Machine-learning estimates, not calculations

MnIr(101) grown on SrAgP(10-10) by estimated r²SCAN+rVV10 (remark: this method failed a lab check: work of separation) → interface separation energy 1.83 J/m2
Be(0001) grown on Nb5Ge3(211) by estimated r²SCAN+rVV10 → interface separation energy 3.39 J/m2
ZrW2(110) grown on tetragonal MoO2(100) by estimated r²SCAN+rVV10 → interface separation energy 3.51 J/m2
Cu(001) bonded to Ta2O5(111) (B-type pentoxide structure) by estimated r²SCAN+rVV10 (remark: this method failed a lab check: a work of adhesion's change between two substrates) → work of interfacial separation per unit area 1.04 J/m2
Nb2GaC(0001) grown on Zr5Al3C(0001) by estimated r²SCAN+rVV10 → interface separation energy 4.25 J/m2
TbHg(110) grown on CoSi2(111) by estimated r²SCAN+rVV10 → interface separation energy 2.64 J/m2
InTe(100) grown on LaYO3(100) by estimated r²SCAN+rVV10 (remark: this method failed a lab check: work of separation) → interface separation energy 0.74 J/m2
CoSi(100) grown on Mo3Si(100) by estimated r²SCAN+rVV10 → interface separation energy 3.79 J/m2